These calculated values have been blurred a little, so none is exact

## GaN, complex formed by hydrogen at an interstitial site and hydrogen at an interstitial site
approximate HSE results
complex binding energy for n-type limit, EF = Ec (positive if bound): 0.65 eV

## ordered zinc-blende In0.5Ga0.5As, helium diffusing interstitially, neutral
approximate r²SCAN results
(0 0 1) in-plane migration barrier: 0.4 eV

## InP, complex formed by an oxygen dopant on a phosphorus site and a vacant indium site
approximate HSE results
remark: O_P–v_In can rearrange into a lower defect; v_In can rearrange into a lower defect
complex binding energy for O_P^{•} + Va_In′′′ ⇌ (O_P-Va_In)′′ (positive if bound): 2.28 eV

## 3C-SiC (space group F-43m), complex formed by a nitrogen dopant on a carbon site and a phosphorus dopant on a silicon site
approximate HSE results
complex binding energy for p-type limit, EF = Ev (positive if bound): -0.91 eV